Rough figures, taken from calculations and perturbed at random.

Approximate DFT (r2SCAN) puts the ΔE_seg (bulk Si → interface) for substitutional Al on Ge or Si sites at the Ge/Si(110) interface (areal density 0.8 × 10¹⁴ cm⁻²) at about -0.63 eV.
Note that the approximate DFT (r2SCAN) ΔE_seg (bulk Ge → interface) for the Br interstitial at the interface between Ge and the Si(111) substrate (areal density 1.95 × 10¹⁴ cm⁻²) (remark: another sort of site lies lower) is 0.00 eV.
The approximate hybrid DFT (HSE06) prediction for the interface segregation energy with respect to a bulk-like site in Si0.75Ge0.25 of an interstitial hydrogen impurity at the film-substrate interface of Si0.75Ge0.25 on Si(001) (areal density 1.69 × 10¹⁴ cm⁻²) (remark: the alloy is an ordered stand-in) is -0.07 eV.
According to approximate hybrid DFT (HSE06), the ΔE_seg (bulk Si → interface) for Be substituting for Ge or Si at the Si/Si0.75Ge0.25(001) interface (areal density 1.66 × 10¹⁴ cm⁻²) (remark: the alloy is an ordered stand-in) equals about -0.28 eV.
